Properties predicted by machine learning for known or invented materials (not first-principles results)

Pt₅Al₆Au in P6₃mc by ML-DFT (r2SCAN) -> least unscreened plasma energy over polarisations 4.17 eV
Al13Zn6Co8 in P3m1 by ML-DFT (r2SCAN) -> elastic constant (C44) 66.0 GPa
PtAu₅ in C2/m by ML-DFT (r2SCAN) -> states at the Fermi level 0.313 per eV per atom
Ba₂AgBi₃ in Pmm2 by ML-r2SCAN+rVV10 -> states at Fermi level with spin-orbit coupling 0.390 per eV per atom